# Machine-learning estimates for known or invented materials (not simulated directly)

We ran ML-r²SCAN+rVV10 on tetragonal CoSi2Bi (space group P4/nmm) and found that its rigidity modulus is 27.8 GPa. We ran ML-DD-RSH-CAM on a vacancy on the Ag sublattice (V_Ag) in orthorhombic Al2Ag2Se3Te (space group Ama2) (remark: further charges may be stable) and found that its (0/1-) CTL above the VBM is 0.15 eV.